Within ML-r²SCAN+rVV10, double-layer Ta2NiSe6 (remark: this method failed a lab check) is found to have a work of separation of 0.336 J/m².